Estimated by a model fitted to DFT

{"compound": "AlN", "system": "Si interstitial migration, q = +2", "method": "surrogate DFT (r2SCAN)", "migration barrier [eV]": 1.34}
{"compound": "corundum Al2O3", "space_group": "R-3c, no. 167", "system": "O-vacancy-assisted migration of O-site Se, q = +2", "method": "estimated DFT (r2SCAN)", "migration barrier [eV]": 3.27}
{"compound": "LiTaO3", "space_group": "R3c", "system": "W migration by the interstitial mechanism, rhombohedral, charge +1", "method": "ML-hybrid DFT (HSE06)", "migration barrier [eV]": 1.74}
{"compound": "GaN", "system": "F interstitial migration, q = +1", "method": "ML-DFT (r2SCAN)", "migration barrier [eV]": 1.78}
{"compound": "hcp Co", "space_group": "P63/mmc, no. 194", "system": "Co-vacancy-assisted migration of Co-site Ni", "method": "ML-estimated DFT (r2SCAN)", "migration barrier [eV]": 0.81}
{"compound": "CdTe", "space_group": "F-43m", "system": "W migration by the vacancy mechanism, zinc-blende, on Cd's site, paired with a vacancy of Cd, charge -1", "method": "ML-hybrid DFT (HSE06)", "migration barrier [eV]": 1.72}
{"compound": "3C-SiC", "space_group": "F-43m, no. 216", "system": "Si-vacancy-assisted migration of Si-site La, q = +1", "method": "estimated DFT (r2SCAN)", "migration barrier [eV]": 5.73}
{"compound": "monoclinic ZrO2", "space_group": "P21/c, no. 14", "system": "Zr-vacancy-assisted migration of Zr-site Zn, q = -6", "method": "surrogate DFT (r2SCAN)", "migration barrier [eV]": 2.26}